Estimates, from a fitted model

For each compound: ML-estimated electronic dielectric constant; ML-estimated hardness [GPa]; ML-estimated bandgap [eV]; ML-estimated isotropic shear modulus [GPa]
InB2N3: 4.97, 16, 3.4, 120
Ca3MgNb2O9: 4.19, 9, 4.0, 80
AgRe0.97Mo0.03O4: 4.33, 2.0, 3.0, 12
AlHf3N5: 7.5, 21, 2.4, 130
SrNdGaO4: 4.04, 7.5, 4.8, 71
Cs2GeSe3: 4.00, 1.0, 2.3, 6.4
LiSmTe2Se8: 10.1, 1.4, 1.1, 16
BaNd2O4: 4.25, 6.0, 4.6, 51
GeC (germanium carbide): 7.3, 24, 2.6, 160
Zn0.49Fe0.51S: 6.6, 2.3, 1.7, 28
NbBiSe4: 14.5, 1.7, 0.70, 19
SbYO4 (No. 141): 3.52, 5.8, 4.3, 58
TeH4: 3.60, 0.9, 4.9, 3.9
R-3 CoTiSe3: 18.9, 3.1, 0.13, 31
Sm2CaO4: 4.07, 6.7, 5.2, 61
MgGeP2 (magnesium germanium diphosphide): 8.2, 8, 2.1, 33
NdGaSe3: 7.6, 3.2, 1.7, 26
TaSiAgO5: 3.86, 7.0, 3.9, 50
P4/mbm Rb0.75K0.25FeF4: 2.25, 2.1, 3.5, 23
Pr1.96Nd0.04Pb2O7: 5.1, 7.6, 2.3, 66
Al0.9In0.1N: 4.34, 16, 5.0, 120
YMnPO: 8.3, 5.2, 0.9, 40
MgCu3Ti4O12: 6.2, 10, 1.8, 100